CaGd2S2F4 (P-4); ML-r2SCAN; conduction-band effective mass 1.12 m_e
ML WS2 on a Sb(0001) electrode; ML-r²SCAN+rVV10 with HSE06 band edges (remark: this method failed a lab check); Schottky barrier to the conduction band 0.40 eV